Values estimated by a neural network for known or invented materials (not simulated directly):

Calculations on ZnTe(100) with a Ta3AlC2(0001) overlayer with ML-r2SCAN+rVV10 with HSE06 band edges (remark: this method failed a lab check) yield an electron Schottky barrier of 1.3 eV.
With ML-DFT-r2SCAN, we obtain for Ag3InGeO5 (P21/m) an εs of 11.
Calculations on K2PbTh2Te6 (C2/m) with ML-r2SCAN+rVV10 yield a rigidity modulus of 13 GPa.
With ML-r2SCAN+rVV10, we obtain for a (111)-oriented surface of In5Se3 (I4/mcm) a workfunction of 4.2 eV.
With ML-DFT-r2SCAN, we obtain for CaPbSiO5 (P-4) an effective mass of electrons of 0.5 m₀.
With ML-r2SCAN+rVV10, we obtain for monolayer h-BN on Sb(0001) a rigid work of separation of 0.2 J/m2.
With ML-r2SCAN+rVV10, we obtain for TaVAg6GeAs2Se13 (P-1) a ΔEf of -0.3 eV atom⁻¹.
Calculations on Ir2AuSi4 (R-3m) with ML-DFT-r2SCAN yield a rigidity modulus of 40 GPa.
Calculations on Li on Zn's site in CaZnSi2O6 (C2/c) with ML-r2SCAN with HSE06 band edges (remark: further charges may be stable) yield a (0/−) defect level above the top of the valence band of 1.4 eV.
Calculations on Ti16Pd2Pt5W21 (I4/mmm) with ML-DFT-r2SCAN yield a predicted band gap Eg of 0.0 eV.
Calculations on RbSc(SO3)2 (P63mc) with ML-DFT-r2SCAN yield an ion-clamped dielectric constant of 2.8.
Calculations on amorphous GeO2-MgO (molar ratio 93:7) with ML-DFT-r2SCAN (remark: a learned potential made the glass) yield a predicted band gap including tail states of 3.6 eV.
Calculations on AlAgBrCl3 (P-1) with ML-r2SCAN and r2SCAN+rVV10 yield an εs of 4.7.
Calculations on C at the N position in thorium dinitride (Pa-3) with an ML model of the study of a defect (r2SCAN, against HSE06's band edges) (remark: further charges may be stable) yield a formation energy of the defect with the Fermi level at mid-gap, under growth conditions that favour it of 1.8 eV.
Calculations on Li3Pt13 (Amm2) with ML-DFT-r2SCAN yield a rigidity modulus of 78 GPa.
With ML-r2SCAN+rVV10, we obtain for Rb5Ga2Ag3I6Cl6 (P-1) a predicted band gap Eg of 2.6 eV.
With ML-DFT-r2SCAN, we obtain for Li4Sm3Ga4 (Immm) a r2SCAN plasma frequency of 2.9 eV.
Calculations on Sn2SiO6 (P21212) with ML-DFT-r2SCAN yield a predicted band gap Eg of 2.7 eV.
Calculations on LaZn/Ge(110) with ML-r2SCAN with HSE06 band edges (remark: this method failed a lab check) yield an electron Schottky barrier of 0.6 eV.
Calculations on GaSb0.9375As0.0625/Sn0.09375Ge0.90625 on a (110) InP substrate with ML-HSE06 with spin–orbit coupling (remark: this method failed a lab check) yield a barrier height for electrons going from GaAs0.0625Sb0.9375 to Ge0.90625Sn0.09375 of -0.7 eV.
With ML-r2SCAN+rVV10 with HSE06 band edges, we obtain for BaSi2O5(100) with a tetragonal MoO2(100) overlayer (remark: this method failed a lab check) an electron Schottky barrier of 5.3 eV.
Calculations on SrCaAg2P2 (P-3m1) with ML-DFT-r2SCAN yield an εs of 26.
With ML-r2SCAN+U, we obtain for CsZn2MoF8 (R-3) a hole effective mass of 18 m₀.
Calculations on ZrW2/AlGaN2(000-1) with ML-r2SCAN with HSE06 band edges (remark: this method failed a lab check) yield an electron Schottky barrier of 1.0 eV.
With ML-r2SCAN+rVV10, we obtain for Zn2SnO4(100) [spinel (110)] with a Li(110) overlayer (remark: this method failed a lab check) a W_sep of 3.1 J/m2.
Calculations on Ru-doped Co at 550 K with ML-DFT-r2SCAN yield a ΔG_seg at grain boundaries of -0.2 eV.
With ML-r2SCAN with hybrid band edges, we obtain for the GaN/NdN0.39O0.91 interface (remark: a learned potential made the glass; this method failed a lab check; 4f levels left out) a ΔEc (Nd1O0.91N0.39 relative to GaN) of 0.5 eV.
With ML-r2SCAN+rVV10, we obtain for CsAgBeBr4 (P21/m) a hole effective mass of 1.9 m₀.
Calculations on V(Ge) migration in Ge2Ti3O8 (C2/m) (ion charge: 2, path: the easiest) with ML-HSE06 on a learned potential's paths yield a migration barrier Em of 0.9 eV.
With ML-r2SCAN+rVV10, we obtain for the Bi(0001)/Ta3N5(110) interface (remark: this method failed a lab check) a W_sep of 0.5 J/m2.
Calculations on a (107)-oriented surface of Ra2HfS4 (I4/mmm) with ML-r2SCAN+rVV10 yield a surface energy γ of 0.7 J/m2.
Calculations on LiCo3P (P4/nmm) with ML-DFT-PBEsol yield a rigidity modulus of 69 GPa.